Machine-learning estimates, not calculations

Zr5Ge3(0001) deposited on Ge4As2Te7(0001); ML-r²SCAN+rVV10 (remark: this method failed a lab check: work of separation); work of separation 2.53 J/m²
FeSi(100) deposited on LiI(100); ML-r²SCAN+rVV10; work of separation 0.94 J/m²
YB2(10-11) deposited on HfSi(110); ML-r²SCAN+rVV10; work of separation 2.67 J/m²
R-3m CaGa2As2(10-14) on R-3m KNdTe2(0001); ML-r²SCAN+rVV10; work of separation 0.36 J/m²
Na3OCl(110) deposited on GeSe(001); ML-r²SCAN+rVV10; work of separation 0.75 J/m²
Ta2B(211) deposited on Ag(110); ML-r²SCAN+rVV10; work of separation 2.64 J/m²
Pnnm PtGe2(110) on F-43m LiAlSi(110); ML-r²SCAN+rVV10 (remark: this method failed a lab check: work of separation); work of separation 1.45 J/m²
Co(0001) in contact with anti-anatase-structured Mo2N(101); ML-r²SCAN+rVV10 (remark: this method has passed no lab check, and failed one on pairs that react); work of separation 3.63 J/m²
Ag(111) deposited on TaIr3(111); ML-r²SCAN+rVV10; work of separation 3.35 J/m²
Ir(111) in contact with rhenium trioxide-structured ReO3(110); ML-r²SCAN+rVV10 (remark: this method has passed no lab check, and failed one on pairs that react); work of separation 0.91 J/m²
P63/mmc Tm(0001) on F-43m AlSb(100); ML-r²SCAN+rVV10 (remark: this method failed a lab check: work of separation); work of separation 2.28 J/m²
YH2(111) deposited on Hf(10-10); ML-r²SCAN+rVV10; work of separation 2.3 J/m²
SrGa2Te4(010) deposited on OsSb2(010); ML-r²SCAN+rVV10; work of separation 0.44 J/m²
YScO3(100) deposited on BiOF(001); ML-r²SCAN+rVV10; work of separation 1.11 J/m²
Ar(110) deposited on La2O2Te(101); ML-r²SCAN+rVV10; work of separation 0.14 J/m²
ScRh3(111) deposited on PdSb2(111); ML-r²SCAN+rVV10; work of separation 2.86 J/m²